* Ta₆NbW₃ (P2₁/m): ML-DFT (r2SCAN) heat of formation -0.05 eV per atom
* CaZnCuO₃ (P3m1): ML-hybrid DFT (HSE06) static dielectric constant 10.8